Rough figures, taken from calculations and perturbed at random

Ga2O3 [C2/m], migration of interstitial N, β-phase, charge +1, unpaired electrons: 2; approximate r2SCAN (remark: If the spin changes on the way, to 0 unpaired electrons, the barrier in r2SCAN could be as low as 1.16 eV, or lower if opposite spins part; If the spin changes on the way, to 0 unpaired electrons, the barrier in HSE06 could be as low as 1.17 eV, or lower if opposite spins part; In r2SCAN, in the smaller cell, this record's own spin lies at only 1.11 eV at the highest saddle of the path with 0 unpaired electrons); rate-limiting migration barrier (along [0 1 0]) 1.66 eV
AlN [P63mc], K migration by the interstitial mechanism, wurtzite, charge +1; approximate r2SCAN (remark: r2SCAN's barrier changed by +0.34 eV from the smaller supercell to the larger, so it may not be converged in the cell's size); migration barrier (within the (0 0 1) plane) 0.83 eV
TiO2 [I41/amd], migration of interstitial C, anatase, charge +4; approximate r2SCAN; energy barrier for diffusion (excluding formation) (in all three dimensions) 1.13 eV
cuprite Cu2O, diffusing P interstitials with charge +1; approximate r2SCAN (remark: At the highest saddle the closed shell isn't the lowest electronic state); migration energy (in all three dimensions) 1.31 eV
GaSb [F-43m], Si_Ga + V_Ga complex in charge state -2, zinc-blende; approximate HSE06; migration barrier (in all three dimensions) 2.46 eV
HfO2, interstitial Pd atoms carrying total charge 0, polar orthorhombic; approximate r2SCAN; migration energy (along [0 0 1]) 1.34 eV
C, Cu in interstitial configuration [+1], diamond-cubic; approximate r2SCAN (remark: The lowest form's or the saddle's largest moves, in the smaller cell and then in HSE06, add up to over 0.8 Å, so HSE06's value is less sure); migration barrier (in all three dimensions) 0.29 eV
orthorhombic YF3, -1 state of H(i); approximate r2SCAN; migration enthalpy (in all three dimensions) 0.23 eV
MgO [Fm-3m], +1 state of the Cl_O–V_O complex, rock-salt; approximate HSE06 (remark: At the highest saddle the closed shell isn't the lowest electronic state); migration barrier (in all three dimensions) 5.07 eV
WSe2, interstitial Si atom in charge state +2, bulk 2H; approximate HSE06; rate-limiting migration barrier (within the (0 0 1) plane) 1.32 eV
ZnO [P63mc], +3 state of the interstitial Al atom, wurtzite; approximate HSE06 (remark: In r2SCAN a form with the displaced host atom further from the guest, or the host further rearranged, lies up to 0.3 eV below the lowest compact form); activation energy for migration (within the (0 0 1) plane) 2 eV
Ti [P63/mmc], Zr hopping via vacancies, hcp, on Ti's site, paired with a vacancy of Ti; approximate r2SCAN; migration barrier (in all three dimensions) 0.45 eV